Surrogate-model predictions

[estimated r²SCAN+rVV10] Pm-3m CoGa(110) on Pm-3m ScAl3(100): separation work = 3.07 J/m²
[estimated r²SCAN+rVV10] Fm-3m YB12(111) on Pm-3m PrHg(100): separation work = 3.73 J/m²
[estimated r²SCAN+rVV10] orthorhombic MoP₂(111) on fluorite-type NiSi₂(111): separation work = 1.95 J/m²
[estimated r²SCAN+rVV10] tetragonal MnIr(112) on cubic BP(110) (remark: this method failed a lab check: work of separation): separation work = 2.91 J/m²
[estimated r²SCAN+rVV10] orthorhombic Cu₃Sn(001) on cubic ScAl₃(110): separation work = 2.15 J/m²
[estimated r²SCAN+rVV10] trigonal SiTe₂(01-11) on hexagonal ZrB₂(10-11): separation work = 1.9 J/m²
[estimated r²SCAN+rVV10] Fm-3m ZrC(100) on Fm-3m Pd(111): separation work = 3.2 J/m²
[estimated r²SCAN+rVV10] cubic AlAs(110) on tetragonal Cs₂HgO₂(110): separation work = 0.48 J/m²